Estimates for ideal, clean interfaces

[ML-r2SCAN+rVV10] rhombohedral NaLuS₂(101̄4)/tetragonal PbTiO₃(100) interface: work of separation = 1.6 J/m²
[ML-r2SCAN+rVV10] L10 NbIr(110)/cubic HfC(100) interface: work of separation = 3.5 J/m²
[ML-r2SCAN+rVV10] rhombohedral LaAlO₃(112̄0)/orthorhombic Ca₃SiO(001) interface: work of separation = 1 J/m²
[ML-r2SCAN+rVV10] tetragonal Nb₃Si₂(110)/AlB2-type ThNi₂(101̄0) interface: work of separation = 5 J/m²
[ML-r2SCAN+rVV10] cubic AuZn(111)/cubic Cu₃Au(111) interface: work of separation = 2.5 J/m²
[ML-r2SCAN+rVV10] CsCl-type YbIn(110)/rhombohedral HgIn(112̄0) interface: work of separation = 1.7 J/m²
[ML-r2SCAN+rVV10] C2/m Ta2Te3(20-1) on I41/a SrMoO4(101) (remark: this method failed a lab check: work of separation): work of separation = 0.3 J/m²
[ML-r2SCAN+rVV10] tetragonal BaCu₂O₂(001)/trigonal CaMg₂Bi₂(0001) interface: work of separation = 1.6 J/m²